Surrogate-model predictions

Formula & Symmetry & System & Method & Remark & Result \\
\hline
wurtzite GaN & - & Be_i interstitial beside a Cl_N substitution & surrogate HSE06 & shallow levels aren't counted & +2/0 level relative to the VBM 3.06 eV \\
α-quartz SiO2 & P3221 & extra Cu atom between lattice sites adjacent to a vacancy on the Si sublattice & ML-estimated HSE06 & shallow levels aren't counted & -2/-3 level relative to the VBM 5.64 eV \\
alpha-Al2O3 & R-3c & Ag_Al-F_i complex & surrogate HSE06 & shallow levels aren't counted & thermodynamic charge transition level (-2/-3) from the valence band 2.99 eV \\
HfZrO4 & Pc & Ta substituting for Hf immediately neighbouring Mg substituting for Zr, an ordered alloy & ML-predicted HSE06 & shallow levels aren't counted & energy of the -3/-5 transition above the valence band top 5.38 eV \\